Estimates from a network trained on simulations

[ML-HSE] monoclinic KNaLiP (P21/m, No. 11): predicted band gap = 1.44 eV
[ML-r²SCAN+rVV10] triclinic K2SnTe3 (P-1, No. 2), (1-10) surface: surface energy = 0.23 J/m²
[ML-r²SCAN] monoclinic MgPdSi2 (P21/m, No. 11): shear modulus = 35.9 GPa
[ML-r²SCAN+rVV10 with HSE06 band edges] monolayer GaS on Re(10-10) (remark: this method failed a lab check): electron barrier = 0.89 eV
[ML-r²SCAN+rVV10] monolayer GaS on Y(10-10): unrelaxed work of separation = 6.24 J/m²
[ML-HSE06 with spin–orbit coupling] Hg0.375Zn0.625S0.625Se0.375/In0.375Ga0.625P heterojunction (substrate: InP(110)) (remark: this method failed a lab check): hole barrier from the first layer into the second = -0.46 eV
[ML-RPBE] trigonal Na4Li2ZrTi3Te9 (P3m1, No. 156), (10-11) surface: adsorption energy of N by RPBE = -0.04 eV
[an ML model of a learned potential] glassy Ga16Ge10S74: density = 2.58 g/cm³
[ML-r²SCAN+rVV10] double-layer SnSb2Te4 (remark: this method failed a lab check): work of separation = 0.326 J/m²
[an ML model of a dielectric-dependent hybrid with spin–orbit coupling] β-AlIn0.25Ga0.75O3/β-Ga2O3 heterojunction (substrate: β-AlIn0.5Ga0.5O3(−201)) (remark: this method failed a lab check): hole barrier from the first layer into the second = -0.08 eV
[ML-r²SCAN+rVV10] GaSnF3 (Cmcm): electron effective mass = 0.50 electron masses
[ML-r²SCAN] orthorhombic Mg2Nb2O7 (Cmc21, No. 36): electron effective mass = 1.68 electron masses